Estimates for ideal, clean interfaces

Cmcm VB(111) on R-3m Y2C(10-14); estimated r2SCAN+rVV10; W_sep: 2.7 J/m2